Estimates from a network trained on simulations for real and hypothetical materials (not calculations)

When the (100) surface of Zr2Ga3Si4 (space group Pnma) is calculated with ML-r2SCAN, the surface energy is 1.24 J/m2.
We ran ML-r2SCAN on the orthorhombic Na₂AsAuSe₃S(110) surface (space group Pbcm, no. 57) and found that its ionization energy is 5.03 eV.
We ran ML-r2SCAN+rVV10 with HSE06 band edges on Pnnm FeSe2(010) on Pnma GeS(100) and found that its valence band offset of FeSe₂ with respect to GeS is -0.10 eV.
We ran ML-r2SCAN+rVV10 on monoclinic KNaTlS (space group P2₁/m, no. 11) (remark: without LO-TO splitting) and found that its highest phonon wavenumber at q = 0 (without LO–TO splitting) is 245 cm^-1.
When CuNi3Rh2W6 (space group Cm) is calculated with ML-r2SCAN, the predicted VBM–CBM gap is 0.00 eV.
We ran ML-r2SCAN+D3 on Te₇₄Sb₁₀Ge₉Se₇ glass (remark: a learned potential made the glass) and found that its energy of formation per atom is 0.05 eV atom⁻¹.
When Si₀.₀₉₃₇₅Ge₀.₉₀₆₂₅/In₀.₃₁₂₅Ga₀.₆₈₇₅P (substrate: AlAs(001)) is calculated with ML-HSE06+SOC (remark: this method failed a lab check), the conduction band offset of In₀.₃₁₂₅Ga₀.₆₈₇₅P with respect to Si₀.₀₉₃₇₅Ge₀.₉₀₆₂₅ is 0.26 eV.
We ran ML-r2SCAN+U on rhombohedral NiPtRh₂O₆ (space group R3, no. 146) and found that its modulus of rigidity is 93 GPa.
We ran ML-HSE06+SOC on In₀.₇₅Ga₀.₂₅P/AlAs₀.₁₂₅Sb₀.₈₇₅ (substrate: GaSb(110)) (remark: this method failed a lab check) and found that its conduction band offset of AlAs₀.₁₂₅Sb₀.₈₇₅ with respect to In₀.₇₅Ga₀.₂₅P is 1.19 eV.
We ran ML-r2SCAN+rVV10 on triclinic Ge₂₄H₂₀BrSrO₃ (space group P1, no. 1) and found that its electron effective mass is 0.84 mₑ.
We ran ML-r2SCAN+rVV10 on tetragonal La₄ScTiCu₄ (space group P4/mbm, no. 127) and found that its modulus of rigidity is 18.3 GPa.
When In₀.₂₅Al₀.₃₁₂₅Ga₀.₄₃₇₅As₀.₆₈₇₅Sb₀.₃₁₂₅/Al₀.₅₆₂₅Ga₀.₄₃₇₅As₀.₂₅Sb₀.₇₅ (substrate: GaAs₀.₃₁₂₅Sb₀.₆₈₇₅(001)) is calculated with ML-HSE06+SOC (remark: this method failed a lab check), the conduction band offset of Al₀.₅₆₂₅Ga₀.₄₃₇₅As₀.₂₅Sb₀.₇₅ with respect to In₀.₂₅Al₀.₃₁₂₅Ga₀.₄₃₇₅As₀.₆₈₇₅Sb₀.₃₁₂₅ is 0.59 eV.